Estimates, from a fitted model

For each compound: ML-estimated characteristic Debye temperature [K]; ML-estimated thermal conductivity κ [W/(m K)]; ML-estimated energy of formation [eV per atom]
Sr3Nd2Ni9As7 (strontium neodymium nickel arsenide) | 300 15 -0.81
Na1.4Cr0.99Ti0.6O4 | 460 2.6 -2.42
Ca3Cr2(SiS4)3 | 360 1.4 -1.34
Pd0.6In0.2Si0.188Ge0.012 | 260 16 -0.64
La-Al-Rh compound LaAlRh | 240 11 -0.82
MgLaSn | 250 5.6 -0.67
LiAl2Ni | 530 100 -0.50
Na-Fe compound Na0.56Fe0.44 | 210 23 0.23